Machine-learning estimates for real and hypothetical materials:

La0.5Bi0.5ScO3/PbTi0.5Ge0.5O3 on BaTiO3(001) by an ML model of a dielectric-dependent hybrid+SOC (remark: this method failed a lab check) → band offset CBM(PbTi0.5Ge0.5O3) − CBM(La0.5Bi0.5ScO3) -0.58 eV
BaHf0.75Ti0.25O3/PbTi0.25Ge0.75O3 interface, coherently strained to (001)-oriented BaSn0.25Ti0.75O3 by an ML model of a dielectric-dependent hybrid+SOC (remark: this method failed a lab check) → band offset CBM(PbTi0.25Ge0.75O3) − CBM(BaHf0.75Ti0.25O3) -0.84 eV
β-Al0.25In0.25Ga1.5O3/β-AlIn0.25Ga0.75O3 on β-Ga2O3(010) by an ML model of a dielectric-dependent hybrid+SOC (remark: this method failed a lab check) → band offset CBM(β-AlIn0.25Ga0.75O3) − CBM(β-Al0.25In0.25Ga1.5O3) 0.63 eV
BaHf0.5Ti0.5O3/PbZr0.25Sn0.75O3 interface, coherently strained to (001)-oriented Sr0.5Pb0.5ZrO3 by an ML model of a dielectric-dependent hybrid+SOC (remark: this method failed a lab check) → band offset CBM(PbZr0.25Sn0.75O3) − CBM(BaHf0.5Ti0.5O3) -0.04 eV
KTa0.5Sb0.5O3/Ba0.5Sr0.5Hf0.75Ti0.25O3 interface, coherently strained to (001)-oriented PbSn0.5Ti0.5O3 by an ML model of a dielectric-dependent hybrid+SOC (remark: this method failed a lab check) → band offset CBM(Ba0.5Sr0.5Hf0.75Ti0.25O3) − CBM(KTa0.5Sb0.5O3) -0.08 eV
La0.5Y0.5Ga0.25Sc0.75O3/CaSnO3 interface, coherently strained to (001)-oriented KTaO3 by an ML model of a dielectric-dependent hybrid+SOC (remark: this method failed a lab check) → band offset CBM(CaSnO3) − CBM(La0.5Y0.5Ga0.25Sc0.75O3) -2.41 eV
CaZrO3/Ba0.5Sr0.5Sn0.75Hf0.25O3 interface, coherently strained to (001)-oriented KTaO3 by an ML model of a dielectric-dependent hybrid+SOC (remark: this method failed a lab check) → band offset CBM(Ba0.5Sr0.5Sn0.75Hf0.25O3) − CBM(CaZrO3) -1.14 eV
KNbO3/Ba0.5Ca0.5Zr0.25Hf0.75O3 interface, coherently strained to (001)-oriented SrZr0.75Sn0.25O3 by an ML model of a dielectric-dependent hybrid+SOC (remark: this method failed a lab check) → band offset CBM(Ba0.5Ca0.5Zr0.25Hf0.75O3) − CBM(KNbO3) 2.56 eV